Machine-learning estimates, not calculations

Q: What does surrogate r²SCAN+rVV10 give for P6/mmm YSi2(10-10) on I4/mmm HfH2(101)?
A: The work of separation is 2.1 J m-2.

Q: What does surrogate r²SCAN+rVV10 give for P63/mmc Ti2AlC(0001) on Fm-3m LaSb(100)?
A: The work of separation is 2.3 J m-2.

Task: estimate the surrogate r²SCAN+rVV10 result for Pnma Cr3C(011) on Pm-3n Nb3Ge(100).
Answer: work of separation 4.9 J m-2

Q: What does surrogate r²SCAN+rVV10 give for Pm-3m NdCd(111) on Imm2 SrSi6N8(010) (remark: this method failed a lab check: work of separation)?
A: The work of separation is 2 J m-2.

Q: What does surrogate r²SCAN+rVV10 give for the bcc Nb(110)/orthorhombic ZrGe<sub>2</sub>(021) interface?
A: The work of separation is 3.4 J m-2.

Task: estimate the surrogate r²SCAN+rVV10 result for Cmcm ScGe2(010) on Pm-3n Nb3Ge(100).
Answer: work of separation 3.5 J m-2

Task: estimate the surrogate r²SCAN+rVV10 result for the fcc Pd(100)/spinel Co<sub>3</sub>O<sub>4</sub>(100) interface (remark: this method failed a lab check: work of separation).
Answer: work of separation 2.5 J m-2

Q: What does surrogate r²SCAN+rVV10 give for the L-Mg<sub>2</sub>NF(001)/rhombohedral TlBiS<sub>2</sub>(0001) interface?
A: The work of separation is 0.3 J m-2.

Q: What does surrogate r²SCAN+rVV10 give for Fm-3m NaBr(110) on P-3m1 SrMg2Sb2(0001)?
A: The work of separation is 0.4 J m-2.

Q: What does surrogate r²SCAN+rVV10 give for the orthorhombic Nb<sub>2</sub>B<sub>3</sub>(010)/zinc-blende AlSb(110) interface (remark: this method failed a lab check: work of separation)?
A: The work of separation is 2.7 J m-2.

Task: estimate the surrogate r²SCAN+rVV10 result for the orthorhombic Pd<sub>2</sub>B(010)/cubic BaSnO<sub>3</sub>(100) interface (remark: this method failed a lab check: work of separation).
Answer: work of separation 1.4 J m-2

Task: estimate the surrogate r²SCAN+rVV10 result for the α-Pt<sub>2</sub>Si(101)/orthorhombic KAuO<sub>2</sub>(001) interface (remark: this method failed a lab check: work of separation).
Answer: work of separation 0.5 J m-2